Surrogate-model predictions

## Cu(100)/TbHg(111)
ML-estimated r2SCAN+rVV10 results
work of separation: 2.4 J/m^2

## Pm-3m LaPb3(110) on Fm-3m CaF2(111)
ML-estimated r2SCAN+rVV10 results
remark: this method failed a lab check: work of separation
work of separation: 0.5 J/m^2

## I-42d CuBSe2(110) on R-3m RbLaO2(0001)
ML-estimated r2SCAN+rVV10 results
work of separation: 0.3 J/m^2

## P6/mmm NbAu2(10-10) on I4/mcm Zr2Ni(110)
ML-estimated r2SCAN+rVV10 results
work of separation: 4.6 J/m^2

## In(001)/PrH2(110)
ML-estimated r2SCAN+rVV10 results
work of separation: 1.3 J/m^2

## SnSe(010) [Cmcm]/MgI2(0001)
ML-estimated r2SCAN+rVV10 results
work of separation: 0.2 J/m^2

## Ir2Si(001)/Cs2S3(110)
ML-estimated r2SCAN+rVV10 results
remark: this method failed a lab check: work of separation
work of separation: 0.9 J/m^2

## KO(010)/Ca4As2O(001)
ML-estimated r2SCAN+rVV10 results
work of separation: 1 J/m^2

## MgCu2(100)/NaI(110)
ML-estimated r2SCAN+rVV10 results
remark: this method failed a lab check: work of separation
work of separation: 0.5 J/m^2

## P63/mmc Ti(10-10) on Fm-3m Co2MnGe(100)
ML-estimated r2SCAN+rVV10 results
work of separation: 5.1 J/m^2

## B6O(0001)/LiO(0001)
ML-estimated r2SCAN+rVV10 results
work of separation: 0.7 J/m^2

## CoAl(110)/hexagonal NbN(10-10)
ML-estimated r2SCAN+rVV10 results
work of separation: 2.7 J/m^2

## AuBr(001)/CuGaO2(01-12)
ML-estimated r2SCAN+rVV10 results
work of separation: 0.3 J/m^2

## IrO2(100)/Ta3B2(110)
ML-estimated r2SCAN+rVV10 results
work of separation: 5.8 J/m^2

## V3Sb(111)/Zr5Te6(10-10)
ML-estimated r2SCAN+rVV10 results
work of separation: 2.5 J/m^2

## Pd2B(010)/rhombohedral Al2O3(01-12)
ML-estimated r2SCAN+rVV10 results
remark: this method failed a lab check: work of separation
work of separation: 1.2 J/m^2